{"formula": "Cs4AmTiGe2O11", "sg": "Cmc2_1", "case": "(010) surface plane", "xc": "ML-DFT-r2SCAN", "ionization potential [eV]": 3.81}
{"formula": "BiBSe3O9", "sg": "P2_1/c", "case": "(31-2) surface plane", "xc": "ML-DFT-r2SCAN", "ionization potential [eV]": 6.72}
{"formula": "Cs2Hg2TeS2", "sg": "Amm2", "case": "(122) surface plane", "xc": "ML-DFT-r2SCAN", "ionization potential [eV]": 4.47}
{"formula": "K2ZnZrSe4 (potassium zinc zirconium selenide)", "sg": "Pmn2_1", "case": "(301) surface plane", "xc": "ML-r2SCAN+rVV10", "ionization potential [eV]": 4.72}